Surrogate-model predictions

Formula & Functional & Remark & Result \\
\hline
film of cubic ZrIr$_{3}$(100) on monoclinic Ag$_{2}$ZnSiO$_{4}$(010) & ML-r²SCAN+rVV10 & this method failed a lab check: work of separation & work of separation (WoS) 2.77 J/m² \\
film of hexagonal CdSe(0001)A on cubic GaSb(111)B & ML-r²SCAN+rVV10 & - & work of separation (WoS) 1.41 J/m² \\
film of hexagonal Zr$_{5}$Si$_{3}$(10$\bar{1}$1) on tetragonal MnGa(001) & ML-r²SCAN+rVV10 & - & work of separation (WoS) 3.22 J/m² \\
film of orthorhombic Cu$_{2}$SnTe$_{3}$(010) on pyrite-type PtAs$_{2}$(100) & ML-r²SCAN+rVV10 & this method failed a lab check: work of separation & work of separation (WoS) 0.92 J/m² \\
Pm-3n Mo3Si(110) on Pnma Sr3SiO(100) & ML-r²SCAN+rVV10 & this method failed a lab check: work of separation & work of separation (WoS) 2.37 J/m² \\
film of MAX-phase V$_{2}$GaC(0001) on spinel Mg$_{2}$GeO$_{4}$(111) & ML-r²SCAN+rVV10 & this method failed a lab check: work of separation & work of separation (WoS) 3.54 J/m² \\
film of cubic AuZn(111) on rhombohedral NiTiO$_{3}$(0001) & ML-r²SCAN+rVV10 & this method failed a lab check: work of separation & work of separation (WoS) 1.55 J/m² \\
film of monoclinic Hf$_{2}$Te(100) on rhombohedral Ni$_{3}$C(11$\bar{2}$3) & ML-r²SCAN+rVV10 & - & work of separation (WoS) 2.9 J/m² \\
Pmmn Cu3Sn(001) on P-3m1 Sb2Te(0001) & ML-r²SCAN+rVV10 & - & work of separation (WoS) 0.68 J/m² \\
film of spinel MgIn$_{2}$S$_{4}$(100) on cubic MnSe(100) & ML-r²SCAN+rVV10 & - & work of separation (WoS) 0.72 J/m² \\
Nb(110)/molybdite-structured MoO$_{3}$(100) stack & ML-r²SCAN+rVV10 & this method failed a lab check: a work of adhesion's change between two substrates & interfacial cleavage energy 3.63 J/m² \\
film of cubic VN(100) on orthorhombic RuB$_{2}$(110) & ML-r²SCAN+rVV10 & - & work of separation (WoS) 1.98 J/m² \\
film of antifluorite K$_{2}$S(110) on TiO$_{2}$(112) [I4$_{1}$/amd] & ML-r²SCAN+rVV10 & - & work of separation (WoS) 0.46 J/m² \\
film of orthorhombic ZnSb(010) on orthorhombic LaScO$_{3}$(111) & ML-r²SCAN+rVV10 & - & work of separation (WoS) 0.71 J/m² \\
K(110)/CuAl2-structured W$_{2}$B(101) stack & ML-r²SCAN+rVV10 & this method has passed no lab check, and failed one on pairs that react & interfacial cleavage energy 1.24 J/m² \\
film of cubic La(110) on cubic CdTe(110) & ML-r²SCAN+rVV10 & this method failed a lab check: work of separation & work of separation (WoS) 2 J/m² \\
film of bcc Nb(110) on trigonal SrMg$_{2}$Sb$_{2}$(0001) & ML-r²SCAN+rVV10 & this method failed a lab check: work of separation & work of separation (WoS) 1.61 J/m² \\
film of tetragonal Ti$_{3}$Ge(110) on β-W(100) & ML-r²SCAN+rVV10 & - & work of separation (WoS) 5.22 J/m² \\
film of tetragonal MoSi$_{2}$(101) on β-BeO$_{2}$H$_{2}$(011) & ML-r²SCAN+rVV10 & this method failed a lab check: work of separation & work of separation (WoS) 0.71 J/m² \\
film of hcp Os(10$\bar{1}$0) on cubic LaPb$_{3}$(111) & ML-r²SCAN+rVV10 & - & work of separation (WoS) 2.94 J/m² \\
P-31c Ti3O(10-11) on Pm-3m NbO(100) & ML-r²SCAN+rVV10 & - & work of separation (WoS) 3.63 J/m² \\
film of fcc Au(100) on rutile IrO$_{2}$(110) & ML-r²SCAN+rVV10 & - & work of separation (WoS) 1.67 J/m² \\
film of trigonal NiTe$_{2}$(0001) on cubic LaB$_{6}$(111) & ML-r²SCAN+rVV10 & - & work of separation (WoS) 0.73 J/m² \\
film of tetragonal YSi$_{2}$(103) on hexagonal Ti$_{2}$AlC(0001) & ML-r²SCAN+rVV10 & - & work of separation (WoS) 3.62 J/m² \\